Values estimated by a neural network for possibly hypothetical materials (not first-principles results).

With ML-r²SCAN, we obtain for a (111)-oriented surface of NdAg₃As in Cmme a γ_surf of 0.90 J m-2.

Calculations on a (310)-oriented surface of CaHg₁₂Cd₃Te₁₆ in I4̄3m with ML-r²SCAN yield a γ_surf of 0.22 J m-2.

Calculations on a (213̄0)-oriented surface of TiBeB in P6₃/mmc with ML-r²SCAN yield a γ_surf of 3.08 J m-2.

Calculations on a (111)-oriented surface of K₂BiNbO₆ in P23 with ML-r²SCAN+rVV10 yield a γ_surf of 0.80 J m-2.

With ML-r²SCAN, we obtain for a (101)-oriented surface of Mg₈IrCd₇Sn₁₆P₃₂ in P4̄ a γ_surf of 0.77 J m-2.

With ML-r²SCAN, we obtain for a (100)-oriented surface of terbium(III) phosphate in P1̄ a γ_surf of 0.69 J m-2.

With ML-r²SCAN, we obtain for a (101̄0)-oriented surface of ZrYGa in P6̄2m a γ_surf of 1.45 J m-2.

Calculations on the (10-3) surface of RbCaP3O9 in P2/m with ML-r²SCAN yield a γ_surf of 0.47 J m-2.

With ML-r²SCAN, we obtain for a (202̄1)-oriented surface of Ti₃SiBe₂ in P6₃/mmc a γ_surf of 2.36 J m-2.

With ML-r²SCAN, we obtain for a (112)-oriented surface of Ni₂PdSb in I4/mmm a γ_surf of 1.07 J m-2.

With ML-r²SCAN, we obtain for the (01-11) surface of Rh2NiSi2 in P-3m1 a γ_surf of 1.60 J m-2.

Calculations on a (001)-oriented surface of cesium monoantimonide in P2₁2₁2₁ with ML-r²SCAN yield a γ_surf of 0.12 J m-2.

With ML-r²SCAN+rVV10, we obtain for a (102̄)-oriented surface of BaCrS₃ in P2₁/c a γ_surf of 0.49 J m-2.

With ML-r²SCAN, we obtain for a (113)-oriented surface of Nb₃Ni₃Rh₂ in Pmmm a γ_surf of 2.32 J m-2.

With ML-PBEsol, we obtain for a (112̄0)-oriented surface of Hf₂Zr₂TiC₃N₂ in P6̄m2 a γ_surf of 2.58 J m-2.

With ML-r²SCAN, we obtain for the (011) surface of Hf2Ge4Ta2O13 in C2221 a γ_surf of 0.79 J m-2.